Formula; Space group; Method; Result
Mg6Bi3Sb; Cmc2_1; ML-r2SCAN+rVV10; hole effective mass m_h* 0.45 m0
Sr2ZnCr2Si4S14; P2_1/m; ML-r2SCAN+rVV10, averaged at 300 K, over all directions; average effective mass of holes 3.9 m0